Task: estimate the ML-r²SCAN+rVV10 result for the interface between Ta(110) and CaMoO$_4$(001) (scheelite structure) (remark: this method failed a lab check).
Answer: interfacial work of separation 2.4 J/m2

Q: What does ML-r²SCAN+rVV10 give for the interface between Ga(010) and Mo-ended MoC(0001) (tungsten carbide structure) (remark: this method failed a lab check)?
A: The interfacial work of separation is 3.3 J/m2.

Q: What does ML-r²SCAN+rVV10 give for the interface between Pd(001) and V-ended VB$_2$(0001) (aluminium diboride structure) (remark: this method failed a lab check)?
A: The interfacial work of separation is 5.5 J/m2.

Q: What does ML-r²SCAN+rVV10 give for Pb(111) on WO3(010) (monoclinic tungsten trioxide structure) (remark: this method failed a lab check)?
A: The interfacial work of separation is 0.5 J/m2.

Task: estimate the ML-r²SCAN+rVV10 result for the interface between Fe(110) and AlPO$_4$(10$\bar{1}$2) (berlinite structure) (remark: this method failed a lab check).
Answer: interfacial work of separation 1.1 J/m2

Q: What does ML-r²SCAN+rVV10 give for Cr(110) on Ti-ended PbTiO3(100) (tetragonal perovskite structure) (remark: this method failed a lab check)?
A: The interfacial work of separation is 2.1 J/m2.

Task: estimate the ML-r²SCAN+rVV10 result for the interface between Pt(001) and B-ended TiB$_2$(0001) (aluminium diboride structure) (remark: this method failed a lab check).
Answer: interfacial work of separation 4.9 J/m2

Task: estimate the ML-r²SCAN+rVV10 result for the interface between CuZn(110) and CdF$_2$(110) (fluorite structure) (remark: this method failed a lab check).
Answer: interfacial work of separation 1.1 J/m2

Q: What does ML-r²SCAN+rVV10 give for the interface between Cr(110) and Ti-ended Ti$_5$Si$_3$(0001) (Mn5Si3 structure) (remark: this method failed a lab check)?
A: The interfacial work of separation is 3.3 J/m2.

Q: What does ML-r²SCAN+rVV10 give for the interface between Cr(110) and Nb$_2$C(01$\bar{1}$2) (anti-CdI2 structure) (remark: this method failed a lab check)?
A: The interfacial work of separation is 3.6 J/m2.

Q: What does ML-r²SCAN+rVV10 give for the interface between CuPd(110) and Ti-ended Ti$_3$SiC$_2$(0001) (312 MAX structure) (remark: this method failed a lab check)?
A: The interfacial work of separation is 4.9 J/m2.

Task: estimate the ML-r²SCAN+rVV10 result for the interface between Rh(001) and BaO(001) (rock salt structure) (remark: this method failed a lab check).
Answer: interfacial work of separation 1.3 J/m2